Values estimated by a neural network for possibly hypothetical materials:

Lu3Tc/HfO2 interface / ML-DFT (r2SCAN) (remark: a learned potential made the glass; this method failed a lab check) / effective work function 3.29 eV
crystalline HfWC2 on amorphous ZrO2 / ML-DFT (r2SCAN) (remark: a learned potential made the glass; this method failed a lab check) / effective work function 3.90 eV
IrRu/HfSiO4 interface, with 4.5 O/nm² at the interface / ML-DFT (r2SCAN) (remark: a learned potential made the glass; this method failed a lab check) / effective work function 5.56 eV
W3Ta/SiO2 interface / ML-DFT (r2SCAN) (remark: a learned potential made the glass; this method failed a lab check) / effective work function 4.11 eV
crystalline ZrAlN2/HfO2 interface, with 7 O/nm² at the interface / ML-DFT (r2SCAN) (remark: a learned potential made the glass; this method failed a lab check) / effective work function 4.88 eV
GaZr on amorphous ZrO2 / ML-DFT (r2SCAN) (remark: a learned potential made the glass; this method failed a lab check) / effective work function 3.81 eV
InCr on amorphous HfSiO4 / ML-DFT (r2SCAN) (remark: a learned potential made the glass; this method failed a lab check) / effective work function 4.26 eV
Al3Ag/Al2O3 interface / ML-DFT (r2SCAN) (remark: a learned potential made the glass; this method failed a lab check) / effective work function 3.61 eV
Ca3W/SiO2 interface / ML-DFT (r2SCAN) (remark: a learned potential made the glass; this method failed a lab check) / effective work function 3.00 eV
largely disordered ScSr/HfO2 interface / ML-DFT (r2SCAN) (remark: a learned potential made the glass; this method failed a lab check) / effective work function 3.28 eV
IrLu/ZrO2 interface / ML-DFT (r2SCAN) (remark: a learned potential made the glass; this method failed a lab check) / effective work function 3.69 eV
SbTa/SiO2 interface / ML-DFT (r2SCAN) (remark: a learned potential made the glass; this method failed a lab check) / effective work function 4.55 eV